Surrogate-model predictions.

We ran ML-r²SCAN+rVV10 on V3Sn(100) on a cubic C(111) substrate, lattice match 4 (remark: this method failed a lab check) and found that its work per unit area to separate the interface into two free surfaces is 5.95 J/m².
When WNi3Co2Ga6 (C2/m) is calculated with ML-r²SCAN+rVV10, quasi-harmonic to first order, the mean linear thermal expansion coefficient at 300 K from r2SCAN is 11.6 ppm/°C.
We ran ML-r²SCAN with HSE06 band edges on the PtGe2/GaAs(100) metal-semiconductor junction (remark: this method failed a lab check) and found that its φBn is 0.82 eV.
When RuMg2Ca (Cmcm) is calculated with ML-r2SCAN meta-GGA, the G is 25.2 GPa.
We ran ML-r²SCAN with HSE06 band edges on the YSn3/BAs(001) metal-semiconductor junction (remark: this method failed a lab check) and found that its φBn is 1.13 eV.
When LaSn/amorphous SiO2 is calculated with ML-r2SCAN meta-GGA (remark: a learned potential made the glass), the unrelaxed Wad is 1.71 J/m².
We ran an ML model of a dielectric-dependent hybrid+SOC on β-Al1.25In0.5Ga0.25O3/β-Al0.75Ga1.25O3 on β-In2O3(010) (remark: this method failed a lab check) and found that its VBO (β-Al1.25In0.5Ga0.25O3 relative to β-Al0.75Ga1.25O3) is -0.18 eV.
When the Ba2PbO4(110)/YF3(010) interface is calculated with ML-r²SCAN+rVV10 with HSE06 band edges, the VBO (Ba2PbO4 relative to YF3) is 3.53 eV.
When the KTaO3/SrZr0.75Hf0.25O3 interface grown on BaSnO3(001) is calculated with an ML model of a dielectric-dependent hybrid+SOC (remark: this method failed a lab check), the CBO (SrZr0.75Hf0.25O3 relative to KTaO3) is 2.01 eV.
When NpCoCsS3 (Cmcm) (T/K = 300) is calculated with ML-r²SCAN+rVV10, the isotopically pure κph is 2.86 W m⁻¹ K⁻¹.
We ran ML-r2SCAN meta-GGA on a (210) slab of TiGe (Pnma) and found that its DFT-r2SCAN adsorption energy of atomic fluorine is -1.44 eV.
We ran ML-r²SCAN+rVV10 with HSE06 band edges on a film of Cd(0001) on LaPO4(010) (monazite structure) and found that its φBn is 3.21 eV.
We ran an ML model of the study of a defect (r²SCAN+rVV10, against HSE06's band edges) on N at the S position (NS) in WS2 (P63/mmc) (remark: further charges may be stable) and found that its defect formation energy at mid-gap under the most favorable growth conditions is 0.86 eV.
We ran ML-r²SCAN with hybrid band edges on the GaAs–amorphous Si0.9Ga0.1O1.42N0.35 interface (remark: a learned potential made the glass; this method failed a lab check) and found that its ΔEc (Si0.9Ga0.1O1.42N0.35 minus GaAs) is 3.11 eV.
When La3FeN3 (P63/m) is calculated with ML-DFT (PBEsol), the bulk resistivity at room temperature is 120 micro-ohm cm.
When a neutral Ni vacancy (VNi) in Ni4Sr (I4/mmm) (Ni-rich chemical potentials) is calculated with ML-r2SCAN meta-GGA, the formation energy E_f is 0.54 eV.
When In2SnPtAu2 (P-3m1) is calculated with ML-r2SCAN meta-GGA, the unscreened plasma frequency is 6.93 eV.
We ran ML-r2SCAN meta-GGA on GaSbTe (Pnma) (temperature: 300) and found that its r2SCAN-BTE orientationally averaged lattice thermal conductivity at 300 K in the isotopically pure limit is 5.0 W m⁻¹ K⁻¹.
When Zn13Ni2 (Im-3) is calculated with ML-r2SCAN meta-GGA, the unscreened plasma frequency is 5.23 eV.
We ran ML-r2SCAN meta-GGA on a (100) slab of InLa3S6 (Cmc21) and found that its γ_surf is 0.68 J/m².
We ran ML-HSE06 hybrid DFT on F at the O position (FO) in Cr4BiCs5O16 (C2/c) (remark: further charges may be stable) and found that its charge-state transition level (1+/0) referenced to the VBM is 2.25 eV.
We ran an ML model of a dielectric-dependent hybrid+SOC on the PbZr0.75Hf0.25O3/KNbO3 interface grown on LaInO3(001) (remark: this method failed a lab check) and found that its VBO (PbZr0.75Hf0.25O3 relative to KNbO3) is 0.53 eV.
We ran ML-HSE06+SOC on the InGaAs (In fraction 0.8125)/In0.3125Al0.6875As0.9375P0.0625 interface grown on In0.375Ga0.625As(001) (remark: this method failed a lab check) and found that its CBO (In0.3125Al0.6875As0.9375P0.0625 relative to In0.8125Ga0.1875As) is 0.96 eV.
When RuFe4Al8Mg2 (P-42m) is calculated with ML-r2SCAN meta-GGA, the enthalpy of formation is -0.21 eV atom⁻¹.